Predictions of a model fitted to DFT for known or invented materials (not first-principles results):

Mo2Se3S (P3m1, #156), N_Se center by ML-r²SCAN+rVV10 with HSE06 band edges (remark: further charges may be stable) → trap level E_t − E_v (0/−1) 0.26 eV
Zn4SSe3 (P-43m, #215), N_S center by ML-r²SCAN+rVV10 with HSE06 band edges (remark: further charges may be stable) → trap level E_t − E_v (0/−1) 0.13 eV
Bi3BSn2Se8 (C2/m, #12), Pb_Bi center by ML-r²SCAN+rVV10 with HSE06 band edges (remark: further charges may be stable) → trap level E_t − E_v (0/−1) 0.00 eV
MgHg3Te4 (P-43m), Sc on Hg's site by ML-HSE06 (remark: further charges may be stable) → trap level E_t − E_v (0/−1) 1.07 eV
Ba2AuBi (Fm-3m), Au on Bi's site by ML-r²SCAN with HSE06 band edges (remark: further charges may be stable) → trap level E_t − E_v (0/−1) 0.55 eV
aluminum chromium iron sulfide (AlCr3Fe4S12) (C2/c, #15), V_Cr center by ML-r²SCAN with HSE06 band edges (remark: further charges may be stable) → trap level E_t − E_v (0/−1) 0.68 eV
magnesium aluminate (Fd-3m, #227), Li_Mg center by ML-HSE06 (remark: further charges may be stable) → trap level E_t − E_v (0/−1) 0.96 eV
ZnGeAsP (I212121, #24), V_P center by ML-r²SCAN with HSE06 band edges (remark: further charges may be stable) → trap level E_t − E_v (0/−1) 0.61 eV